In place of calculations or measurements, all entries below give a machine-learned model's estimate of what the named method would yield. Some random noise has been added.

For the relaxed separation work (lower of the values for leaving the impurity on the film or on the substrate) of the interface between In(101) and MoB2(10-14) containing an amount of N equivalent to 1.30 ML (remark: this method has passed no lab check, and failed one on pairs that react), ML-r2SCAN+rVV10 yields 1.5 J/m^2.
Our ML-HSE06 estimate of the binding energy (positive if they attract) (between neutral defects) for Y on the Si site paired with interstitial Fe in zinc-blende GeSi (ordered arrangement of the alloy atoms) is 1.9 eV.
For the relaxed work of separation of the Bi(0001)/V-ended V2AlC(0001) boundary decorated with Cr impurities at 1.3e15 cm⁻² (remark: this method has passed no lab check, and failed one on pairs that react), ML-r2SCAN+rVV10 yields 2.42 J/m^2.
Density functional theory with ML-HSE06 puts the association energy for neutral pair from neutral constituents (> 0 is attractive) for an O–Mo defect pair (Oᵢ–Mo_Si) in Si (elemental silicon) at 0.7 eV.
ML-r²SCAN | interstitial Ni placed at the W-on-SiGe(100) interface (remark: an idealized interface) | interfacial segregation energy | -2.2 eV
For the Rh(111)/Li2O(111) boundary decorated with 7.4 Cl atoms per square nanometre (remark: this method failed a lab check: a work of adhesion's change between two substrates), we find the ML-r2SCAN+rVV10 relaxed separation energy per unit area to be 0.62 J/m^2.
For Pt on B's site next to Re on B's site in cubic BAs (F-43m), the binding energy Eb (positive means attraction) for neutral pair from neutral constituents expected from ML-HSE06 is 1.3 eV.
Going by ML-HSE06, the complex binding energy for neutral defects (energy released on pairing) for a chromium dopant on an indium site paired with an interstitial sulfur atom in CuAu-I ordered InGaAs₂ (ordered alloy) should be 1.0 eV.
The ML-HSE06 prediction for the binding energy (positive if they attract) (between neutral defects) of the Co interstitial adjacent to the S interstitial in germanium is 1.4 eV.
The binding energy E_b for neutral pair from neutral constituents (> 0 is attractive) for a complex of Au at the Si position and In at the Si position in zinc blende Si0.5Ge0.5 (chemically ordered alloy), according to ML-HSE06, is 0.2 eV.
As for the YIn/Si(111) heterointerface hosting an interstitial Ni atom (remark: an idealized interface), the segregation energy with ML-r²SCAN comes out at -1.6 eV.
When an interstitial Pd atom at the Ge(100) face beneath a layer of Ru (hcp) (remark: an idealized interface) is treated with ML-r²SCAN, the segregation energy (energy change on moving the dopant from inside the semiconductor to its most stable interface site) is -1.38 eV.
The ML-HSE06 functional places the binding energy (positive if they attract) (between neutral defects) for the Ni–Cr complex (Ni_Ge–Cr_i) in zinc-blende Si0.5Ge0.5 (F-43m, #216, an ordered alloy) at 1.8 eV.
If ML-r²SCAN is used for Ni2Si(210) coated with Os(0001), with O at 3/4 monolayer coverage at the boundary (remark: not checked against measurements), the resulting separation energy per unit area (after relaxation, impurity kept on the side that minimizes the energy) is about 1.17 J/m^2.
